Surrogate-model predictions

## wurtzite AlN, Ge_Al substitution next to a Be atom at an interstitial site
estimated HSE06 results
pair binding energy (Ge_Al(+1) + Be_i(0) → Ge_Al–Be_i(+1)): 0.73 eV